Machine-learning estimates for real and hypothetical materials (not simulated directly):

With ML-DFT (r2SCAN), we obtain for orthorhombic Mn$_2$Pd$_2$H (Cmce) a CIE L* of 77.5. Calculations on orthorhombic BaSr$_4$Nb$_2$SiB (Amm2) with ML-DFT (r2SCAN) yield a CIE L* of 73.0. Calculations on rhombohedral MgHoTe$_2$ (R$\bar{3}$m) with ML-r2SCAN+rVV10 yield a CIE L* of 49.6. Calculations on rhombohedral ScNiAg$_4$Al$_2$ (R$\bar{3}$m) with ML-DFT (r2SCAN) yield a CIE L* of 78.2.